Values estimated by a neural network for known or invented materials (not first-principles results).

crystalline Ni₃Tc electrode on amorphous ZrO₂ by ML-r2SCAN (remark: a learned potential made the glass) => work of separation with slabs frozen at the interface geometry 1.92 J/m^2
BiGeSe4 [P21/c], Se migration by the vacancy mechanism, path: the easiest by ML-r²SCAN on a learned potential's paths => migration energy barrier 0.78 eV
Zr₂AuGa [I4̄] by ML-r2SCAN => bulk elastic modulus 125 GPa
CaAg2S2 [I41/amd], Ag vacancy by ML-DD-RSH-CAM (remark: further charges may be stable) => transition level ε(+1/0) measured from the VBM 0.23 eV
RbMg₄As₂P [P4/mmm] by ML-r2SCAN => ε_inf 6.41
interface between amorphous Zr₀.₈Nb₀.₂O₂.₁ and 1L-WS₂ by ML-r²SCAN with hybrid band edges (remark: a learned potential made the glass; this method failed a lab check) => conduction band offset (Zr₀.₈Nb₀.₂O₂.₁ relative to WS₂) 0.88 eV
a-Fe₆₆Zr₇B₈P₁₉ by ML-r2SCAN (remark: a learned potential made the glass; the modulus is about 15% above a fully relaxed glass's) => elastic modulus 148 GPa
In₀.₂₅Ga₀.₇₅Sb/AlP₀.₃₇₅Sb₀.₆₂₅ heterostructure, (001) orientation, at the in-plane lattice constant of GaSb by ML-HSE06+SOC (remark: this method failed a lab check) => band offset VBM(In₀.₂₅Ga₀.₇₅Sb) − VBM(AlP₀.₃₇₅Sb₀.₆₂₅) 0.63 eV